Values estimated by a neural network for real and hypothetical materials:

We ran ML-r²SCANh on BiAl2BO6 (C2/c) and found that its static relative permittivity is 14.